1. Ca2Fe5As4 (space group Fmmm): ML-r2SCAN meta-GGA VLT (10 nm film) 30 %